# Values estimated by a neural network for real and hypothetical materials (not simulated directly)

ML-DFT-HSE06 run on amorphous aluminum silicon lanthanum oxide (Si/(Al+Si+La) = 0.37, La/(Al+Si+La) = 0.15) (remark: a learned potential made the glass) finished: estimated E_gap (incl. tail states) = 5.57 eV
ML-DFT-r2SCAN run on triclinic Ba10Cu5O10S2Se3 (No. 2), (212)-oriented surface finished: work function = 3.29 eV
ML-DFT-r2SCAN run on V7GaPd3AuF3 (Pmmm) finished: shear modulus G = 57 GPa
ML-r2SCAN+rVV10 with HSE06 band edges run on RuO2(100) (P42/mnm) on top of ZnAl2S4(110) (Fd-3m), fit 2 (remark: this method failed a lab check) finished: Schottky barrier height for electrons = 2.17 eV
ML-r2SCAN+rVV10 run on Ca4GeSe5 (I4), at 300 K finished: lattice thermal conductivity κ_pure of isotopically pure material = 2.73 W/mK
ML-HSE06 with spin–orbit coupling run on junction between AlSb and In0.25Al0.75As0.25Sb0.75, (110) orientation, at the in-plane lattice constant of AlP (remark: this method failed a lab check) finished: E_v(first layer) - E_v(second layer) = -0.01 eV
ML-r2SCAN+rVV10 run on Fm-3m Au(111) on Pm-3m CoAl(100), fit 3 (remark: this method failed a lab check) finished: work of separation (WoS) = 3.87 J m⁻²
ML-r2SCAN+U run on cubic O11Pd7Zr2 (No. 217) finished: estimated band gap = 0.34 eV
ML-DFT-r2SCAN run on trigonal Ag4AlClF3I (No. 162) finished: electron effective mass m* = 0.37 m_e
ML-r2SCAN on a learned potential's paths run on NbMn4Ru (F-43m), Ru migration by the vacancy mechanism, path: the easiest finished: migration energy ΔE_m = 2.57 eV
ML-r2SCAN with HSE06's shift run on amorphous lanthanum tin calcium oxide (Sn/(La+Sn+Ca) = 0.22, Ca/(La+Sn+Ca) = 0.08) (remark: a learned potential made the glass; this method failed a lab check) finished: estimated Tauc band gap = 4.33 eV
ML-DFT-r2SCAN run on Ca6VN5 (R-3m), (0001) surface finished: surface energy = 0.62 J m⁻²
ML-DFT-r2SCAN run on hexagonal Ag2Al6Au4CeMg (No. 191) finished: ρ(300 K) = 17.4 uOhm cm
ML-DFT-r2SCAN run on Ni4Al (I4/m), (130) surface finished: surface energy = 2.32 J m⁻²
ML-DFT-r2SCAN run on orthorhombic LaNZr (No. 63) finished: shear modulus G = 42.5 GPa
ML-r2SCAN+rVV10 run on Ta2GaC(0001) (P63/mmc) on an InAs(110) (F-43m) substrate (remark: this method failed a lab check) finished: work of separation (WoS) = 2.75 J m⁻²
ML-r2SCAN+rVV10 with HSE06 band edges run on WS2 (P63/mmc), Ti on W's site (remark: further charges may be stable) finished: E(0/+) - E_VBM = 0.01 eV
ML-DFT-HSE06 run on MnOI2 (C2/m) finished: estimated band gap = 0.00 eV
ML-DFT-r2SCAN run on tetragonal BaNi2Sb2 (No. 139) finished: α_V/3 at 300 K = 16.9 ppm/K
ML-DFT-r2SCAN run on Zr2Pt2In (P-62m) finished: ω_p = 3.53 eV
ML-r2SCAN+rVV10 with HSE06 band edges run on Ba3MgNb2O9(11-20) (P-3m1)/Ta3N5(001) (Cmcm) finished: E_v(film) - E_v(substrate) = -2.01 eV
ML-DFT-r2SCAN run on trigonal F6KLiNp (No. 163), (0001)-oriented surface, from the bulk band edges finished: ionization energy = 4.76 eV
ML-DFT-r2SCAN run on bcc Al, (100)-oriented surface finished: surface energy = 1.06 J m⁻²
ML-r2SCAN with HSE06 band edges run on MgB2–ZnSe(110) interface (remark: this method failed a lab check) finished: Schottky barrier height for electrons = 0.64 eV
ML-DFT-r2SCAN run on orthorhombic Ba6In18Pd3Rh5V2 (No. 71) finished: shear modulus G = 32.6 GPa
ML-r2SCAN+rVV10 run on amorphous ZrAlSiBaON (15.2 at.% Zr, 11.2 at.% Al, 8 at.% Si, 5.6 at.% Ba, 42.6 at.% O and 17.4 at.% N) (remark: a learned potential made the glass) finished: density = 4.42 g cm⁻³
ML-r2SCAN+rVV10 with HSE06 band edges run on monoclinic GaLaSe2 (No. 11), point defect Zr_La, at the defect's most favorable μ limit (remark: further charges may be stable) finished: formation energy with the Fermi level at midgap = 1.21 eV
ML-DFT-r2SCAN run on Ti3Au–β-Ga2O3(010) interface finished: interfacial energy = -2.09 J m⁻²
ML-DFT-r2SCAN run on CrAu on amorphous HfO2 (remark: a learned potential made the glass) finished: work of adhesion W_ad for rigid separation = 1.59 J m⁻²
ML-HSEsol run on triclinic ordered Mg3.5Zn7.5InTe12 (No. 1) finished: estimated band gap = 0.96 eV
ML-DFT-r2SCAN run on tetragonal IrS4Ta (No. 109) finished: optical dielectric constant calculated with r2SCAN = 13.3
ML-DFT-r2SCAN run on W-B-Mo glass (21 at.% B and 10 at.% Mo, balance W) (remark: a learned potential made the glass) finished: density = 16.26 g cm⁻³